Estimated by a model fitted to DFT

surrogate HSE06 predicts that C substituting for Mo paired with F replacing a S atom in bulk 2H-MoS2 (remark: shallow levels aren't counted) has an energy of the 0/-1 transition above the valence band top of 0.55 eV. ML-estimated HSE06 predicts that As on F's site next to Zr on Ca's site in cubic CaF2 (remark: shallow levels aren't counted) has a ε(+4/+2) above the valence band maximum of 2.57 eV. ML-predicted HSE06 predicts that the Fe_Al substitutional defect paired with the Ge_Al substitutional defect at nearest-neighbour distance in α-Al2O3 [R-3c] (remark: shallow levels aren't counted) has a ε(+1/0) referenced to the valence band edge of 3.65 eV. ML-predicted HSE06 gives the Sn_C substitutional defect as a nearest neighbour of substitutional Sb on the C site in diamond (C) (remark: shallow levels aren't counted) a position of the +1/-1 level above the VBM of 5.13 eV. ML-HSE06 predicts that the first-neighbour pair formed by the Cu_i defect and an extra Mn atom between lattice sites in monoclinic HfO2 (remark: shallow levels aren't counted) has a thermodynamic +1/0 level above the valence band of 4 eV. ML-predicted HSE06 gives the nearest-neighbour pair of a single K atom replacing B and one Mg atom in place of a host B atom in BN [F-43m] (remark: shallow levels aren't counted) a thermodynamic 0/-1 level above the valence band of 1.32 eV. surrogate HSE06 gives the first-neighbour pair formed by H occupying one Si site and Hf at a site normally held by Si in diamond cubic Si (remark: shallow levels aren't counted) a 0/-1 charge-state transition energy above the VBM of 0.07 eV. estimated HSE06 gives a nearest-neighbor pair of a V_Hf vacancy and Na substituting for Zr in Hf0.5Zr0.5O2 in hafnia's polar orthorhombic form, with Hf and Zr in alternate (001) planes (remark: shallow levels aren't counted) a transition level above valence band (-3/-4) of 2.21 eV. ML-predicted HSE06 gives substitutional As on the In site paired with Si at a site normally held by P at nearest-neighbour distance in zinc-blende InP (remark: shallow levels aren't counted) a position of the +1/0 level above the VBM of 0.98 eV. ML-HSE gives a defect pair of a vanadium interstitial and a lithium interstitial in ZnO (remark: shallow levels aren't counted) a (4+/3+) charge transition level above the VBM of 0.82 eV. estimated HSE06 predicts that the first-neighbour pair formed by a single O interstitial and the Ga-on-Zr substitution in baddeleyite (ZrO2) (remark: shallow levels aren't counted) has a +1/0 charge-state transition energy above the VBM of 1.39 eV. estimated HSE06 gives the nearest-neighbour pair of the P_Ga substitutional defect and P on the O sublattice in β-Ga2O3 [C2/m] (remark: shallow levels aren't counted) a ε(+5/+3) above the valence band maximum of 1.39 eV. ML-predicted HSE06 gives the Co_i defect paired with substitutional Y on the Ge site at nearest-neighbour distance in rutile GeO2 [P42/mnm] (remark: shallow levels aren't counted) a transition level above valence band (+1/0) of 2.77 eV. ML-estimated HSE gives indium at the carbon position neighboring vanadium at the silicon position in 4H-carborundum [P6<sub>3</sub>mc] (remark: shallow levels aren't counted) a transition level above valence band (+1/0) of 0.93 eV. estimated HSE06 gives K on Si's site next to Se on O's site in alpha-quartz SiO2 [P3221] (remark: shallow levels aren't counted) a (-1/-2) level measured from the valence band maximum of 4.8 eV. ML-predicted HSE06 gives the Sn_Ti-Zn_Ti complex in anatase (TiO2) (remark: shallow levels aren't counted) a transition level for +1/0 relative to the VBM of 0.72 eV. estimated HSE06 predicts that Zr at an O site next to a vacancy on the Si site in zircon-type ZrSiO4 (remark: shallow levels aren't counted) has a transition level above valence band (+2/+1) of 3.25 eV. ML-HSE06 gives the 1NN complex of the Sc_La substitutional defect with a single C atom replacing O in hexagonal La2O3 (remark: shallow levels aren't counted) a 0/-1 thermodynamic level (from VBM) of 3.36 eV. ML-HSE06 gives Ge on the Ga site paired with P replacing a Ga atom in wurtzite GaN [P63mc] (remark: shallow levels aren't counted) a +3/+1 level relative to the VBM of 2.41 eV.